ML estimates (not first-principles results)

With ML-r2SCAN meta-GGA, we obtain for Ni3TiS4 in P-43m, cubic an abs. cross section per particle volume (small sphere in water, 400–700 nm) of 15 μm²/μm³.